Rough figures, taken from calculations and perturbed at random

monoclinic HfO2 (P21/c), Al on Hf's site next to Mg on Hf's site by approximate hybrid DFT (HSE06) (remark: the host may rearrange around Al_Hf–Mg_Hf(-1)) -> association energy ((Al(Hf)-Mg(Hf))[-1] formed from Al(Hf)[-1] + Mg(Hf)[0], energy released on pairing) 0.72 eV